Values estimated by a neural network for real and hypothetical materials (not first-principles results)

1. YB$_4$(100) [P4/mbm] on top of CeO$_2$(111) [Fm$\bar{3}$m]: ML-r2SCAN+rVV10 with HSE06 band edges (remark: this method failed a lab check) Φ$_{Bn}$ 0.70 eV